Rb2PdI4 (P4/mmm) | ML-r2SCAN+rVV10 shifted to the HSE06 gap | index of refraction along c at a wavelength of 589 nm 1.95